Machine-learning estimates, not calculations

Q: What does ML-r²SCAN+rVV10 give for LiTl(110) on top of TiAl(001)?
A: The work of separation is 2.61 J/m².

Task: estimate the ML-r²SCAN+rVV10 result for Pd<sub>7</sub>Se<sub>4</sub>(010) on top of Mo<sub>3</sub>Te<sub>4</sub>(01-12).
Answer: work of separation 1.11 J/m²

Q: What does ML-r²SCAN+rVV10 give for I4/mmm WSi2(101) on P-421m BaTe3(100) (remark: this method failed a lab check: work of separation)?
A: The work of separation is 1.16 J/m².

Task: estimate the ML-r²SCAN+rVV10 result for Fm-3m ScS(100) on P63/mmc La(0001).
Answer: work of separation 1.33 J/m²

Q: What does ML-r²SCAN+rVV10 give for SrSn(111) on top of NbP(001)?
A: The work of separation is 2.59 J/m².

Q: What does ML-r²SCAN+rVV10 give for NbSe<sub>3</sub>(001) on top of Mg<sub>2</sub>Si(110) (remark: this method failed a lab check: work of separation)?
A: The work of separation is 0.85 J/m².

Task: estimate the ML-r²SCAN+rVV10 result for Ti<sub>3</sub>O(10-10) on top of GeF<sub>2</sub>(101) (remark: this method failed a lab check: work of separation).
Answer: work of separation 2.8 J/m²

Task: estimate the ML-r²SCAN+rVV10 result for Al(110) on top of c-BN(110) (remark: this method failed a lab check: work of separation).
Answer: work of separation 1.08 J/m²